Estimated by a model fitted to DFT

ML-predicted DFT-HSE06 gives the iron–vacancy pair moving on the silicon sublattice in 3C-SiC (-2 charge state) a migration barrier of 4.25 eV.